compound, theory, remark, ideal work of separation [J m⁻²]
bilayer WS2 (group 160), ML-r2SCAN+rVV10, this method failed a lab check, 0.344
2L-VMn₂Te₃, ML-r2SCAN+rVV10, this method failed a lab check, 0.325